Crystal & Symmetry & Functional & Result \\
\hline
Ca8Zn2SeS9 & Cmm2 & ML-HSE06, on the structure from r2SCANh & electronic contribution to the relative permittivity at the HSE06 level 4.69 \\
ZnCoON & P4/nmm & ML-r2SCANh & high-frequency relative permittivity 7.06 \\
Na2MnTeO6 & R3 & ML-r2SCAN+U and HSE06 & high-frequency relative permittivity 3.68 \\
CaZn3Ag2Te5 & P2/m & ML-DFT-r2SCAN & r2SCAN-calculated ε_inf 8.8 \\